Surrogate-model predictions

compound, case, theory, binding energy (positive if they attract) (between neutral defects) [eV]
ferroelectric orthorhombic HfO2, nearest-neighbor pair of lithium replacing a hafnium atom and an aluminum atom occupying a hafnium site, surrogate HSE06, 1.37